Estimates only: a machine-learned model predicted what each named method would give, and no value below is a calculation or measurement. Some random noise has been added.

Result for the ZnMgV cluster in germanium (remark: all defects neutral), estimated HSE06 level, cumulative binding energy: 2.8 eV.
For the binding energy Eb (neutral defects, isolated defects minus complex) of the complex formed by a La substitutional on Ge and S at an interstitial site (La_{Ge}–S_{i}) in zinc blende Si0.5Ge0.5 (ordered alloy phase), estimated HSE06 yields 2.00 eV.
Estimated HSE06 capture energy (drop in energy on adding one neutral interstitial to the neutral cluster) for the H interstitial added to a complex of one vacancy and four Sn on adjoining lattice sites in diamond cubic Si (Fd-3m): 1.6 eV.
In the estimated HSE06 description of a single B interstitial bound to a vacancy decorated with four P on adjacent substitutional sites in diamond cubic elemental silicon (Fd-3m, no. 227), the incremental binding energy (separate cluster and interstitial minus the combined complex, all neutral) is 3.44 eV.
For the vacancy-centred As4V cluster in diamond-cubic germanium with one Mn atom in an interstitial position attached, estimated HSE06 gives the neutral-interstitial binding energy as 2.85 eV.
The estimated HSE06 data give the association energy for neutral defects (energy cost of separating the pair) for Mn on Ge's site next to Ru on Ge's site in diamond-cubic Ge (Fd-3m) as 1.3 eV.
Based on estimated HSE06, the stepwise interstitial binding energy for Si containing a single Ti interstitial attached to a vacancy decorated with two Ga on adjacent substitutional sites (remark: all defects neutral) is estimated at 1.82 eV.
Based on estimated HSE06, the binding energy (positive means attraction) for neutral pair from neutral constituents for Cd_Si–In_Si in silicon is estimated at 0.69 eV.
The estimated HSE06 data give the pair binding energy for neutral pair from neutral constituents (positive = bound) for interstitial B next to interstitial Ta in zinc-blende SiGe (F-43m, an ordered alloy) as 1.5 eV.
In this work, the interstitial-to-cluster binding energy for a single P3V defect in diamond-cubic Ge (Fd-3m) with one Fe atom in an interstitial position attached (remark: all defects neutral) at the estimated HSE06 level is 4.3 eV.
If estimated HSE06 is used for one vanadium atom in an interstitial position held at a monovacancy with two Sb substituted in its first shell in diamond-cubic Ge (Fd3̄m) (remark: all defects neutral), the resulting interstitial-to-cluster binding energy is 2.5 eV.
For the Al2InV cluster in diamond cubic Si, we find the estimated HSE06 cluster binding energy (isolated neutral vacancy and dopants minus the neutral cluster) to be about 4.0 eV.
Estimated HSE06 pairing energy (neutral pair from neutral constituents, energy cost of separating the pair) for the Li-O pair (Li<sub>Ge</sub>–O<sub>Ge</sub>) in zincblende SiGe (an ordered alloy): 2.48 eV.
